Estimates, from a fitted model

Columns: ML-estimated Young modulus [GPa]; ML-estimated heat of formation [eV/atom]; ML-estimated atomic volume Ω [Å³ per atom]; ML-estimated incompressibility [gigapascals]
Tm2Co3I15: 18.8 -0.77 37.4 11.7
ZrCu2: 119 -0.17 15.29 123
LaCeIn7: 76 -0.51 26.1 60
Ti3Si0.6Ge0.4C2: 321 -0.9 12.08 173
Ta2AlO (P6_3/mmc): 250 -1.1 13.79 234
ordered Ba0.25Sr0.75SiO3: 112 -3.4 14.40 88
Re0.92Fe0.08: 448 -0.03 14.45 371
Cr0.9Fe0.1O0.97: 171 -1.9 10.32 165
Nb0.79Mn2.21: 210 -0.14 13.49 146
Ti2IrSe: 165 -0.9 16.32 159
LuMnRe2O8: 164 -2.3 11.83 149
Hf0.7Zr0.3B2: 536 -1.1 9.95 248
V0.2La0.8B2 (P6/mmm): 268 -0.59 13.05 145
Ti3NB: 347 -1.2 11.70 205
Na4SrMo3O12: 64 -2.3 14.64 48.4
Mn13Zn126: 109 -0.08 14.75 85